- Na5ZnP4 (space group P4/m): ML-DFT (r2SCAN) predicted band gap 0.37 eV
- IrMg5Ge2 (space group Immm), (001) surface: ML-DFT (r2SCAN) WF 3.56 eV
- TiYO3 (space group R-3), (01-12) surface: ML-DFT (r2SCAN) ionization potential 2.44 eV
- Ni(111)/CaWO4(112) (scheelite structure) interface: ML-r2SCAN+rVV10 with HSE06 band edges n-type SBH 1.42 eV
- R32 Ga7Te10(01-12) on F-43m MgSe(110): ML-r2SCAN+rVV10 (remark: this method failed a lab check) separation work 0.42 J m⁻²
- TiN(110)/1L Sb2Te3: ML-r2SCAN+rVV10 with HSE06 band edges (remark: this method failed a lab check) n-type SBH -0.36 eV
- amorphous Ge13Si8Se79: an ML model of a learned potential ρ_mass 3.75 g/cm³
- SrZnGe3 (space group C2/m): ML-DFT (r2SCAN) ħω_p 3.10 eV
- melt-quenched amorphous In0.77B0.13Sn0.08Zn0.02O1.53: ML-r2SCAN+rVV10 (remark: a learned potential made the glass) Young modulus 105 GPa
- HfNbPd (space group P4/nmm): ML-DFT (r2SCAN) shear modulus of elasticity 56 GPa
- TiPt3 on α-Ga2O3(0001): ML-r2SCAN with HSE06 band edges (remark: this method failed a lab check) n-type SBH 0.78 eV
- amorphous Hf57Y43 oxynitride with 9% N: ML-r2SCAN+rVV10 (remark: a learned potential made the glass) energy of formation from the elements -3.60 eV/atom
- YRh on Si(001), with segregated Ge: ML-DFT (r2SCAN) interface energy E_int -0.23 J m⁻²
- HfGeO4(001) [I4_1/a] contacted by WP2(010) [Cmc2_1]: ML-r2SCAN+rVV10 with HSE06 band edges (remark: this method failed a lab check) n-type SBH 1.80 eV
- Co4Si3O12 (space group P-1): ML-DFT (r2SCAN) ΔEf -1.99 eV/atom
- CrFeS3 (space group R3m), substitutional Se on the S site: ML-hybrid DFT (HSE06) (remark: further charges may be stable) E(0/-1) - E_VBM 1.23 eV